Estimates from a network trained on simulations for possibly hypothetical materials.

| Compound | Symmetry | Functional | Remark | Result |
|---|---|---|---|---|
| YNiGe3 | Cmmm | ML-r²SCAN | - | shear modulus G 69 GPa |
| Ge0.96875Sn0.03125/Si, coherently strained to (001)-oriented InP | - | ML-HSE06 with spin–orbit coupling | this method failed a lab check | valence-band offset (Ge0.96875Sn0.03125 minus Si) 0.55 eV |